# Learned estimates of DFT results for real and hypothetical materials (not first-principles results)

- a-Hf77N23 (mass density 2.332 g cm⁻³): ML-r2SCAN+rVV10 (remark: a learned potential made the glass) elastic modulus 142 GPa
- amorphous 73B2O3–27La2O3 (mol%): ML-r2SCAN+rVV10 (remark: a learned potential made the glass) elastic modulus 63 GPa
- amorphous Fe79W12Ta9: ML-DFT (r2SCAN) (remark: a learned potential made the glass; the modulus is about 15% above a fully relaxed glass's) elastic modulus 157 GPa
- W75Ni8Nb11Zr6 metallic glass: ML-DFT (r2SCAN) (remark: a learned potential made the glass; the modulus is about 15% above a fully relaxed glass's) elastic modulus 186 GPa
- amorphous Hf39Si38Mg23 oxynitride with 38% N: ML-r2SCAN+rVV10 (remark: a learned potential made the glass) elastic modulus 144 GPa
- amorphous 75.6HfO2–20.7WO3–3.6B2O3 (mol%): ML-r2SCAN+rVV10 (remark: a learned potential made the glass) elastic modulus 102 GPa
- a-Zr62Ta24N14 (mass density 2.484 g cm⁻³): ML-r2SCAN+rVV10 (remark: a learned potential made the glass) elastic modulus 117 GPa
- amorphous 44.9Ga2O3–42.5ZrO2–12.6Ta2O5 (mol%): ML-r2SCAN+rVV10 (remark: a learned potential made the glass) elastic modulus 112 GPa
- amorphous Y67Nb33 oxide: ML-r2SCAN+rVV10 (remark: a learned potential made the glass) elastic modulus 107 GPa
- amorphous Ti46Hf35Sr11Ta8 oxide: ML-r2SCAN+rVV10 (remark: a learned potential made the glass) elastic modulus 116 GPa
- amorphous Si8Te43S49: ML-r2SCAN+rVV10 (remark: a learned potential made the glass) elastic modulus 16.2 GPa
- a-Mo49Ta23N28: ML-DFT (r2SCAN) (remark: a learned potential made the glass; the modulus is about 15% above a fully relaxed glass's) elastic modulus 212 GPa